crystal	symmetry	functional	magnetic moment per atom [μB per atom]
La5V2Th3SbO8Te	P4mm	ML-hybrid DFT (HSE06)	0.001